Values estimated by a neural network (not calculations):

Calculations on CrCo2Ni (R-3m) with ML-r2SCAN meta-GGA yield a bulk elastic modulus of 167 GPa.